Estimates for ideal, clean interfaces

* pentavanadium trisilicide (101) (I4/mcm) on top of rubidium iodide (110) (Fm-3m): ML-r²SCAN+rVV10 (remark: this method failed a lab check: work of separation) ideal work of separation 0.64 J/m²
* indium (101) on a WSi-terminated pentatungsten trisilicide (110) substrate: ML-r²SCAN+rVV10 (remark: this method has passed no lab check, and failed one on pairs that react) ideal work of separation 2.55 J/m²